* monolayer WSSe (S side down) on Cu(110): ML-r2SCAN+rVV10 with HSE06 band edges (remark: this method failed a lab check) electron Schottky barrier 0.42 eV
* monolayer PtTe2 on HfTe2: ML-r2SCAN+rVV10 with HSE06 band edges (remark: this method failed a lab check) electron Schottky barrier 0.85 eV
* monolayer MoSSe (Se side down)/Rh (100): ML-r2SCAN+rVV10 with HSE06 band edges (remark: this method failed a lab check) electron Schottky barrier 1.04 eV
* monolayer BiOI on As(01-12): ML-r2SCAN+rVV10 with HSE06 band edges (remark: this method failed a lab check) electron Schottky barrier -0.21 eV
* monolayer ZrNCl on Cu(111): ML-r2SCAN+rVV10 with HSE06 band edges (remark: this method failed a lab check) electron Schottky barrier 0.20 eV
* monolayer SnO/TiSe2: ML-r2SCAN+rVV10 with HSE06 band edges (remark: this method failed a lab check) electron Schottky barrier 3.02 eV
* monolayer MoTe2 on Ni(100): ML-r2SCAN+rVV10 with HSE06 band edges (remark: this method failed a lab check) electron Schottky barrier 0.71 eV
* monolayer MoTe2/NbS2: ML-r2SCAN+rVV10 with HSE06 band edges (remark: this method failed a lab check) electron Schottky barrier 1.41 eV
* monolayer GeS/IrO2 (110): ML-r2SCAN+rVV10 with HSE06 band edges (remark: this method failed a lab check) electron Schottky barrier 1.40 eV
* monolayer PdSe2 on Ti(10-11): ML-r2SCAN+rVV10 with HSE06 band edges (remark: this method failed a lab check) electron Schottky barrier 1.19 eV
* monolayer ZrS3/Al (110): ML-r2SCAN+rVV10 with HSE06 band edges (remark: this method failed a lab check) electron Schottky barrier 0.09 eV
* monolayer h-BN/In (001): ML-r2SCAN+rVV10 with HSE06 band edges (remark: this method failed a lab check) electron Schottky barrier 2.61 eV